Crystal	Space group	Theory	Hole mass [m₀]
MnTl2SnPo4	I-42m	ML-r2SCAN+rVV10	0.41
Si19H13BrO	P2_1/c	ML-r2SCAN+rVV10	1.42
BaBi2Sc2O7	P42/m	ML-DFT-r2SCAN	2.37
AlAsS3	C2/m	ML-r2SCAN+rVV10	1.22
ordered Cd0.8Mg0.2Se	R3m	ML-r2SCAN+rVV10	0.94
Rb4ZrS4	P4_2/nmc	ML-r2SCAN+rVV10	6.7
La2Mg3Ag2TeO8	R-3m	ML-DFT-r2SCAN	1.86
Cs2Hg3Ge2Se8	Aea2	ML-r2SCAN+rVV10	1.26